Estimates from a network trained on simulations for materials that may not exist.

ML-r2SCAN with hybrid band edges predicts that amorphous Y0.8Mg0.2O1.4 on Si (remark: a learned potential made the glass; this method failed a lab check) has an electron barrier of 1.69 eV.
ML-r2SCAN with hybrid band edges gives amorphous P0.9Be0.1O2.35 on Ge7Sn (remark: a learned potential made the glass; this method failed a lab check) an electron barrier of 4.69 eV.